Learned estimates of DFT results for materials that may not exist (not simulated directly).

[ML-r²SCAN with HSE06 band edges] Ag3TaTe4 in I-42m, v_Ag center (remark: further charges may be stable): (0/-1) level relative to the valence band maximum = 0.05 eV
[ML-r²SCAN with HSE06 band edges] Sr2BN2F in Pnma, O_F center (remark: further charges may be stable): (0/-1) level relative to the valence band maximum = 0.66 eV
[ML-DD-RSH-CAM] Mg2PN3 in Cmc21, Co_Mg center (remark: further charges may be stable): (0/-1) level relative to the valence band maximum = 4.38 eV
[ML-DD-RSH-CAM] La2GaN3 in C2/c, Ga_N center (remark: further charges may be stable): (0/-1) level relative to the valence band maximum = 1.97 eV